Machine-learning estimates, not calculations

* RbDyO₂ (101̄4)/Ba₄As₂O (001) interface: estimated r2SCAN+rVV10 work of separation (WoS) 0.7 J/m2
* ZrTe (101̄1)/ZnSiO₃ (100) interface: estimated r2SCAN+rVV10 (remark: this method failed a lab check: work of separation) work of separation (WoS) 1.8 J/m2
* trigonal La₂O₃ (0001)/DyCl₃ (021) interface: estimated r2SCAN+rVV10 work of separation (WoS) 0.5 J/m2
* TiGe₂ (001)/RuAl (100) interface: estimated r2SCAN+rVV10 work of separation (WoS) 5.1 J/m2
* AuSn (101̄1)/cubic ZnS (110) interface: estimated r2SCAN+rVV10 (remark: this method failed a lab check: work of separation) work of separation (WoS) 0.6 J/m2
* Pd(111) on NiSi(210) (MnP structure): estimated r2SCAN+rVV10 (remark: this method has passed no lab check, and failed one on pairs that react) interfacial cleavage energy 3.9 J/m2
* PrN (100)/ZnSnAs₂ (100) interface: estimated r2SCAN+rVV10 work of separation (WoS) 0.9 J/m2
* monoclinic MoO₂ (010)/TiO₂ (100) (P4₂/mnm) interface: estimated r2SCAN+rVV10 (remark: this method failed a lab check: work of separation) work of separation (WoS) 2 J/m2
* HoTl (110)/TiO₂ (110) (P4₂/mnm) interface: estimated r2SCAN+rVV10 (remark: this method failed a lab check: work of separation) work of separation (WoS) 2.2 J/m2
* Cmcm CaAg(001) on 6H SiC(10-10): estimated r2SCAN+rVV10 (remark: this method failed a lab check: work of separation) work of separation (WoS) 2.7 J/m2
* CuAu (101)/WO₃ (1̄01) stack: estimated r2SCAN+rVV10 (remark: this method failed a lab check: a work of adhesion's change between two substrates) interfacial cleavage energy 0.6 J/m2
* β-Co (111)/Nb₄O₅ (201) interface: estimated r2SCAN+rVV10 work of separation (WoS) 2.8 J/m2
* ZrC (100)/SiO₂ (100) (P4₁2₁2) interface: estimated r2SCAN+rVV10 (remark: this method failed a lab check: work of separation) work of separation (WoS) 2.1 J/m2
* TiAl₃ (001)/SrCuAs (101̄0) interface: estimated r2SCAN+rVV10 (remark: this method failed a lab check: work of separation) work of separation (WoS) 1.7 J/m2
* Ti₅Se₄ (100)/LaYO₃ (100) interface: estimated r2SCAN+rVV10 (remark: this method failed a lab check: work of separation) work of separation (WoS) 0.8 J/m2
* Fe (110)/LiNbO₃ (112̄0) stack: estimated r2SCAN+rVV10 (remark: this method failed a lab check: a work of adhesion's change between two substrates) interfacial cleavage energy 1.5 J/m2
* hexagonal YSi₂ (112̄0)/BaZrN₂ (001) interface: estimated r2SCAN+rVV10 (remark: this method failed a lab check: work of separation) work of separation (WoS) 0.7 J/m2
* Zr (0001)/TiO2-ended SrTiO₃ (001) stack: estimated r2SCAN+rVV10 (remark: this method failed a lab check: a work of adhesion's change between two substrates) interfacial cleavage energy 2.8 J/m2
* CdF₂ (111)/cubic ZnS (111)A interface: estimated r2SCAN+rVV10 work of separation (WoS) 1 J/m2
* FeAl₃Si₂ (100)/SrN₆ (001) interface: estimated r2SCAN+rVV10 (remark: this method failed a lab check: work of separation) work of separation (WoS) 0.6 J/m2
* Pb (001)/Si-ended V₃Si (111) stack: estimated r2SCAN+rVV10 (remark: this method has passed no lab check, and failed one on pairs that react) interfacial cleavage energy 1.8 J/m2
* TmAu (110)/Zr₃O (101̄1) interface: estimated r2SCAN+rVV10 work of separation (WoS) 2.7 J/m2
* W₂C (010)/OsSi (110) interface: estimated r2SCAN+rVV10 (remark: this method failed a lab check: work of separation) work of separation (WoS) 4.7 J/m2
* Ba₂ZrO₄ (001)/BaZnO₂ (011̄2) interface: estimated r2SCAN+rVV10 work of separation (WoS) 0.8 J/m2